According to ML-DFT (r2SCAN), a neutral vacancy on the barium sublattice in Zn₂BaO₃ [Cmmm, No. 65] (Ba-rich) has an E_form of 7.61 eV. At the ML-r2SCAN+rVV10 level, the W(110)/Nb₂C(011̄2) (anti-CdI2 type) interface (remark: this method failed a lab check) shows an ideal work of separation (W_sep) of 4.27 J m⁻². At the ML model of a dielectric-dependent hybrid+SOC level, La0.5Y0.5ScO3/K0.5Ag0.5Ta0.25Nb0.75O3 on YScO3(001) (remark: this method failed a lab check) shows an electron barrier from La₀.₅Y₀.₅ScO₃ into K₀.₅Ag₀.₅Ta₀.₂₅Nb₀.₇₅O₃ of -3.21 eV. At the ML-DFT (PBEsol) level, a (001) slab of HfYN₂ [P4/mmm, No. 123] shows an E_vac − EF of 1.80 eV.